Estimated by a model fitted to DFT

When Fm-3m SrF2(110) on Fd-3m MgRh2O4(100) is calculated with surrogate r²SCAN+rVV10, the work of separation per unit area is 1.1 J/m2.
We ran surrogate r²SCAN+rVV10 on Fm-3m Rh(111) on P4/nmm BaHI(001) (remark: this method failed a lab check: work of separation) and found that its work of separation per unit area is 0.88 J/m2.